{"formula": "rhombohedral zinc selenide (21-31) surface", "sg": "R3m", "xc": "ML-r2SCAN meta-GGA", "VBM depth below vacuum [eV]": 5.84}